Estimates, from a fitted model

# ML-estimated forbidden gap [eV]; ML-estimated dielectric constant ε_∞; ML-estimated melting point T_m [K]
CdCuO$_{2}$ | 1.58, 6.4, 1425
Cr$_{2}$PbS$_{3.6}$Te$_{0.4}$ | 0.78, 11.2, 1389
SmY(SbS$_{4}$)$_{2}$ | 1.66, 7.4, 1225
tetragonal Y$_{4}$BrO$_{4}$Cl$_{3}$ (P4/nmm) | 5.96, 3.86, 1655
GdMg$_{2}$InSe$_{5}$ | 2.14, 6.6, 1384
Si$_{3}$P$_{2}$Se$_{9}$ | 2.09, 6.9, 789
EuCdGe₀.₉₉Sn₀.₀₁Se₄ | 2.21, 6.5, 1161
Na$_{2}$PdO$_{2}$ | 1.69, 4.16, 1285